These calculated values have been blurred a little, so none is exact.

What does approximate r²SCAN+rVV10 with HSE06 band edges give for the Schottky barrier height for electrons of a film of rhodium(001) on magnesium fluoride (110) (rutile type)? 3.35 eV.
Our approximate HSE06 estimate of the maximum saddle-point energy of jumps in which the solute moves for Cl migration by the vacancy mechanism in Ga2O3 (C2/m, β-phase, on O's site, paired with a vacancy of O, charge +1) is about 3.06 eV.
The table lists the approximate HSE06 3D migration barrier for diffusion of interstitial O in 3C-carborundum (No. 216, neutral charge state) (remark: r2SCAN's barrier changed by +0.33 eV from the smaller supercell to the larger, so it may not be converged in the cell's size) as about 2.86 eV.
Approximate r2SCAN predicts the 3D migration barrier for vacancy-mediated Ca diffusion on the Ga sublattice in zinc blende gallium(III) antimonide (No. 216, 4- charge state) (remark: The guest and the vacancy have formal charges of one sign, so they may repel, and be kept together only by the definition) to be about 2.47 eV.
Entry for the Mo-O pair (Mo_W–O_S) in 2H-tungsten(IV) sulfide: approximate r2SCAN E(d = 3.96 Å) − E(nearest pair) for q = 0 (lowest found) = about -0.10 eV.
With exchange and correlation described by approximate r2SCAN, the Q (diffusion) for vacancy-mediated Mo diffusion on the Au sublattice in fcc gold (No. 225) is 1.8 eV.
Going by approximate r²SCAN+rVV10 with HSE06 band edges, the conduction band offset of Mg2Si with respect to TiO2 for a magnesium silicide (111)/titanium dioxide (112) (I41/amd) junction should be 0.4 eV.
Going by approximate HSE06, the association energy for neutral pair from neutral constituents (energy cost of separating the pair) for the Al-N pair (Al_Mg–N_O) in B1 magnesium monoxide should be 5.55 eV.
The association energy for Sc_Mg^{1+} + Vac_Mg^{1+} → (Sc_Mg-Vac_Mg)^{2+} (energy cost of separating the pair) that approximate PBE0 assigns to the Sc-vacancy pair (Sc_Mg–Vac_Mg) in magnesium monoxide (No. 225) is 0.25 eV.
Modelling Zr on Si's site next to interstitial O in α-quartz SiO2 (P3221) with approximate HSE06, one finds that the association energy for neutral pair from neutral constituents (energy cost of separating the pair) is about -0.05 eV.
